Approximate values from a learned model for materials that may not exist (not first-principles results)

Formula, Symmetry, System, Theory, Remark, Result
BaMn₂O₉P₂, "C2, #5", "Ba diffusion via vacancies, ion charge: 2, path: the easiest", ML-r2SCAN+U on a learned potential's paths, -, migration barrier 1.98 eV
"amorphous Se-Sr-Sb (21 at.% Sr and 5 at.% Sb, balance Se)", -, -, ML-r2SCAN meta-GGA, a learned potential made the glass, static dielectric constant 14.6